These calculated values have been blurred a little, so none is exact.

Q: What is the approximate hybrid DFT (HSE06) binding energy (positive if they attract) (Al_Ti(-1) + N_O(-1) → Al_Ti–N_O(-2)) for the N_O–Al_Ti center in anatase titanium dioxide (I41/amd)? A: about -0.09 eV.
For P on Ge's site next to a vacancy of O in α-quartz GeO2 (P3121) (remark: P_Ge–v_O(+3) has rearranged away from the named sites; P_Ge–v_O(+3) may not be converged), the binding energy (positive if they attract) (Fermi level at the host's own trapped hole's level) at the approximate hybrid DFT (HSE06) level of theory is about -0.8 eV.
Q: What is the approximate PBE0 binding energy (positive if they attract) (Si_Hf(-1) + Si_Hf(-1) → Si_Hf–Si_Hf(-2)) for the Si_Hf–Si_Hf center in hafnon (hafnium silicate)? A: about 3.09 eV.
Estimated binding energy (positive if they attract) (Ga_Al(0) + v_Al(-3) → Ga_Al–v_Al(-3)) for the Vac_Al–Ga_Al center in theta-alumina (remark: Ga_Al–v_Al(-3) may not be converged; v_Al(-3) may not be converged) (approximate PBE0): 0.24 eV.
Turning to Al on Hf's site next to Zr on Hf's site in monoclinic HfO2 (P21/c), the approximate DFT (r2SCAN) binding energy (positive if they attract) (Al_Hf(0) + Zr_Hf(0) → Al_Hf–Zr_Hf(0)) amounts to about 0.0 eV.
The approximate hybrid DFT (HSE06) value of the binding energy (positive if they attract) (Fermi level at mid-gap) for a vacancy of Ca next to a vacancy of F in CaF2 (Fm-3m) is about 1.58 eV.
Result for Ge on Si's site next to interstitial Cu in alpha-quartz SiO2 (P3221), approximate PBE0 level, binding energy (positive if they attract) (Ge_Si(0) + Cu_i(+2) → Ge_Si–Cu_i(+2)): 0.10 eV.
We consider the Sr_Hf–Mg_Hf center in ordered Hf0.5Zr0.5O2 (Pc, an ordered alloy) (remark: the host may rearrange around Mg_Hf–Sr_Hf(+2); the host may rearrange around Mg_Hf(+1); a lower state of Mg_Hf(+1) may be missing; the host may rearrange around Sr_Hf(+1)), for which the approximate DFT (r2SCAN) binding energy (positive if they attract) (Mg_Hf(+1) + Sr_Hf(+1) → Mg_Hf–Sr_Hf(+2)) is 1.3 eV.
In this work, the binding energy (positive if they attract) (Fermi level at the valence band's top) for the P_Si–N_C center in 4H-silicon carbide at the approximate hybrid DFT (HSE06) level is about -1.1 eV.
Based on approximate hybrid DFT (HSE06), the binding energy (positive if they attract) (H_i(-1) + H_i(+1) → H_i–H_i(0)) for the H_i–H_i center in zinc-blende ZnSe is estimated at 2.19 eV.
For the binding energy (positive if they attract) (Zn_Si(-2) + v_Si(0) → Zn_Si–v_Si(-2)) for the Vac_Si–Zn_Si center in silicon-I, the approximate hybrid DFT (HSE06) value is about 1.81 eV.
In this work, the binding energy (positive if they attract) (O_N(-1) + O_N(-1) → O_N–O_N(-2)) for O on N's site next to O on N's site in Si2N2O (Cmc21) at the approximate DFT (r2SCAN) level is 0.49 eV.
The value we adopt for the approximate hybrid DFT (HSE06) binding energy (positive if they attract) (Al_Y(-1) + Al_Y(0) → Al_Y–Al_Y(-1)) of the Al_Y–Al_Y center in cubic yttrium oxide (Ia-3) is 0.9 eV.
For the S_O–C_O center in monoclinic hafnium oxide (remark: a level of C_O–S_O may be missing), the approximate hybrid DFT (HSE06) binding energy (positive if they attract) (C_O(0) + S_O(0) → C_O–S_O(0)) is 2.18 eV.
For reference, the approximate hybrid DFT (HSE06) binding energy (positive if they attract) (Fermi level at the conduction band's bottom) for F on O's site next to interstitial H in tetragonal SrTiO3 (I4/mcm) (remark: sensitive to the host's soft mode; the perfect host can distort, which the reference lacks) is about -0.6 eV.
